Surrogate-model predictions (not simulated directly):

Compound & Space group & Functional & Excess of the least direct gap over the band gap by DD-r2SCANH [eV] \\
\hline
K$_3$Mg$_2$Al$_9$Te$_{17}$ & No. 2 & ML-DD-r2SCANH with spin-orbit coupling & 0.020 \\
LiZnAsO$_4$ & No. 74 & ML-DD-r2SCANH & 0.022 \\
CoCrNbO$_7$ & No. 3 & ML-DD-r2SCANH with spin-orbit coupling & 0.043 \\
CsGa$_3$(ZrO$_3$)$_2$F$_6$ & No. 186 & ML-DD-r2SCANH with spin-orbit coupling & 0.020 \\
K$_2$Ba$_6$Se$_2$O$_{23}$ & No. 14 & ML-DD-r2SCANH with spin-orbit coupling & 0.000 \\
In$_2$AlAsP$_2$ & No. 9 & ML-DD-r2SCANH with spin-orbit coupling & 0.000 \\
Mn$_4$Al$_2$SnGe$_2$O$_{18}$ & No. 15 & ML-DD-r2SCANH with spin-orbit coupling & 0.042 \\
Si$_2$H$_2$S$_3$ & No. 114 & ML-DD-r2SCANH & 0.019 \\
AuSe5Br5 & P63/mmc & ML-DD-r2SCANH with spin-orbit coupling & 0.043 \\
CdZn$_3$In$_4$Ge$_4$N$_{12}$ & No. 1 & ML-DD-r2SCANH with spin-orbit coupling & 0.000 \\
Na2AgGaAs2 & Ibam & ML-DD-r2SCANH with spin-orbit coupling & 0.007 \\
Mg$_2$Cd$_2$TeSe$_3$ & No. 5 & ML-DD-r2SCANH with spin-orbit coupling & 0.001 \\